Machine-learning estimates, not calculations

Within estimated r2SCAN+rVV10, P63/mmc Ru(10-10) on P42/mnm IrO2(101) is found to have a work per unit area to separate the interface into two free surfaces of 4.21 J/m².
Within estimated r2SCAN+rVV10, a film of rhombohedral NiS(11-20) on rock-salt ThP(100) is found to have a work per unit area to separate the interface into two free surfaces of 1.88 J/m².
a film of tetragonal AgGaS2(103) on orthorhombic BaTiO3(010) was studied in estimated r2SCAN+rVV10, where its work per unit area to separate the interface into two free surfaces equals 0.57 J/m².
a film of trigonal Ag2F(10-10) on orthorhombic ZrGeTe4(010) was studied in estimated r2SCAN+rVV10 (remark: this method failed a lab check: work of separation), where its work per unit area to separate the interface into two free surfaces equals 0.68 J/m².
Within estimated r2SCAN+rVV10, P63/mcm Mn5Ge3(10-10) on I41/a CaZnF4(112) (remark: this method failed a lab check: work of separation) is found to have a work per unit area to separate the interface into two free surfaces of 0.88 J/m².
Within estimated r2SCAN+rVV10, Fm-3m Al(111) on P-3m1 Sb2Te(0001) is found to have a work per unit area to separate the interface into two free surfaces of 0.69 J/m².
a film of tetragonal Na2HgO2(001) on tetragonal MnF2(110) was studied in estimated r2SCAN+rVV10, where its work per unit area to separate the interface into two free surfaces equals 0.6 J/m².
a film of orthorhombic YGe(111) on fcc Rh(100) was studied in estimated r2SCAN+rVV10, where its work per unit area to separate the interface into two free surfaces equals 3.83 J/m².
Within estimated r2SCAN+rVV10, a film of fcc Cu(100) on hexagonal Mg(10-10) is found to have a work per unit area to separate the interface into two free surfaces of 2.43 J/m².
Within estimated r2SCAN+rVV10, Fm-3m Ni(100) on Fm-3m CsF(100) (remark: this method failed a lab check: work of separation) is found to have a work per unit area to separate the interface into two free surfaces of 0.34 J/m².
a film of orthorhombic Cu2SnTe3(121) on hexagonal WC(11-20) was studied in estimated r2SCAN+rVV10, where its work per unit area to separate the interface into two free surfaces equals 2.23 J/m².
Within estimated r2SCAN+rVV10, a film of hexagonal WC(11-20) on kagome CoSn(10-10) is found to have a work per unit area to separate the interface into two free surfaces of 3.67 J/m².
the MoN(10−10) (δ-MoN structure)–AgMg(110) interface was studied in estimated r2SCAN+rVV10 (remark: this method has passed no lab check, and failed one on pairs that react), where its reversible work per unit area to separate the interface into two free surfaces equals 2.02 J/m².
a film of L12 CuAu3(110) on spinel Co3O4(110) was studied in estimated r2SCAN+rVV10 (remark: this method failed a lab check: work of separation), where its work per unit area to separate the interface into two free surfaces equals 2.06 J/m².
a film of β-W(110) on tetragonal SrMoO4(101) was studied in estimated r2SCAN+rVV10 (remark: this method failed a lab check: work of separation), where its work per unit area to separate the interface into two free surfaces equals 1.17 J/m².
a film of cubic Yb(100) on orthorhombic PtSi(100) was studied in estimated r2SCAN+rVV10, where its work per unit area to separate the interface into two free surfaces equals 3.35 J/m².